Machine-learning estimates, not calculations

P63/mmc PtSb(10-10) on P4/mmm CuAu(001) was studied in ML-estimated r2SCAN+rVV10, where its ideal work of separation equals 2.26 J m⁻².
Within ML-estimated r2SCAN+rVV10, PdCoO2(0001) deposited on MgBe2N2(10-11) (remark: this method failed a lab check: work of separation) is found to have an ideal work of separation of 2.52 J m⁻².